Predictions of a model fitted to DFT for materials that may not exist:

Calculations on Sr₂CuSO₆ (P2₁/c, No. 14) with ML-r2SCAN+U yield an estimated Eg (with SOC) of 1.82 eV. Calculations on KBi₄F₁₃ (I4/m, No. 87) with ML-r2SCAN + SOC yield a valence-band spin-splitting energy of 0.00 meV. With ML-r2SCAN meta-GGA, we obtain for Li₂BeSiSn₂Se₁₅S₃ (Cm, No. 8) a DOS effective mass md* of the conduction band of 0.67 m0. With ML-r2SCAN meta-GGA, we obtain for TiIn3Sb3Pt9Rh (Cm) a crystal binding energy relative to isolated atoms of 5.02 eV/atom. With ML-GGA-PBEsol, we obtain for Nd3Ti2BTeS4 (R3m) a calculated density of 5.89 g/cc. Calculations on W3Mg (Pmmn) with ML-r2SCAN meta-GGA yield an ε″ (interband, 1.25 eV) of 30.3. With ML-r2SCAN+U, we obtain for FeAl2VO6 (R3) a frequency of the uppermost LO branch as q → 0 of 756 cm-1. Calculations on La₃RuGa (Pm, No. 6) with ML-r2SCAN meta-GGA yield a Re εr at 633 nm wavelength of -0.3.